Estimates, from a fitted model

# ML-estimated thermal conductivity [W/(m K)]; ML-estimated shear modulus [gigapascals]; ML-estimated incompressibility [GPa]; ML-estimated highest phonon frequency [cm⁻¹]
TmCoGd: 6.0, 19.6, 52, 188
Li0.85Ag0.15InS2: 2.11, 23.5, 47.7, 383
ZrCdP2: 6.1, 43.0, 88, 360
orthorhombic MgCu2SnSe4 (space group I222): 2.50, 20.9, 55, 294
cubic TeMnSb (space group F-43m): 2.61, 22.3, 35.9, 184
AgHoTe2: 0.92, 21.8, 45.2, 156
MnBiPd: 15.5, 22.8, 76, 179
RuO4: 3.62, 8.7, 12.2, 994
CuLaSeCl2: 0.77, 21.5, 48.3, 261
GaTe5: 2.62, 15.2, 24.9, 199
Cu3GeSe4: 5.1, 25.0, 70, 245
Nb2PtS6: 14.2, 28.3, 52, 422
K0.5Na0.5I: 1.21, 7.0, 13.8, 134
Mo5Sb1.9B1.1: 21.3, 102, 222, 531
GdDyO3: 2.41, 75, 147, 613
In2BiSb: 1.73, 17.1, 44.5, 155
Cs2AgCrBr6: 0.374, 9.0, 21.7, 236
CsHg2H5: 1.19, 6.1, 10.7, 1720
Gd2SiSe5: 0.97, 26.9, 58, 416
LaIn2P2F15: 1.27, 8.1, 18.8, 839
Ag2AsGaS2Se2: 0.315, 15.1, 41.9, 369
SBCl: 4.53, 6.1, 9.5, 1083
In1.3Cu1.53Se1.47: 10.1, 25.6, 60, 206
KSm(TeO4)2: 2.48, 38.4, 83, 803